Surrogate-model predictions

estimated HSE06 gives F_i–Mn_i in 4H-carborundum a binding energy (positive if they attract) (F_i(-1) + Mn_i(+2) → F_i–Mn_i(+1)) of 1.62 eV.

surrogate HSE06 predicts that interstitial nickel complexed with interstitial vanadium in monoclinic hafnium(IV) oxide in P21/c, no. 14 has a binding energy (positive if they attract) (between neutral defects) of 0.53 eV.

estimated HSE06 predicts that Sc_Al–Be_i in alpha-aluminum(III) oxide has a binding energy (positive if they attract) (Fermi level at the conduction band's bottom) of 1.44 eV.

ML-estimated HSE06 predicts that Mg_Ge–K_i in α-quartz germanium(IV) oxide in P3121, no. 152 (remark: shallow levels aren't counted) has a transition level above valence band (0/-1) of 2.26 eV.

ML-estimated HSE06 gives Na_Y–Na_Y in bixbyite yttrium sesquioxide a binding energy (positive if they attract) (between neutral defects) of 1.14 eV.

ML-HSE06 predicts that La_Hf–V_Hf in ordered Hf0.5Zr0.5O2 in Pc, no. 7 (ordered alloy structure) has a binding energy (positive if they attract) (Fermi level at the conduction band's bottom) of -0.16 eV.

surrogate HSE06 predicts that a vacancy of O next to interstitial Co in monoclinic ZrO2 in P21/c (remark: shallow levels aren't counted) has a transition level above valence band (-1/-2) of 5.04 eV.

surrogate HSE06 predicts that La on Al's site next to a vacancy of N in wurtzite AlN in P63mc (remark: shallow levels aren't counted) has a transition level below conduction band (+1/0) of 1.71 eV.

estimated HSE06 gives rhenium at the molybdenum position complexed with interstitial vanadium in molybdenite (moly disulfide) in P63/mmc, no. 194 (remark: shallow levels aren't counted) a transition level below conduction band (+3/+2) of 1.39 eV.

ML-estimated HSE06 predicts that Zr_W–H_i in 2H-tungsten(IV) sulfide has a binding energy (positive if they attract) (Zr_W(-2) + H_i(+1) → Zr_W–H_i(-1)) of 1.52 eV.

ML-predicted HSE06 predicts that Li on Si's site next to a vacancy of Si in diamond cubic Si in Fd-3m has a binding energy (positive if they attract) (between neutral defects) of 2.48 eV.

ML-predicted HSE06 predicts that Mn_Ge–Be_i in germanium (Ge) has a binding energy (positive if they attract) (Fermi level at mid-gap) of 1.11 eV.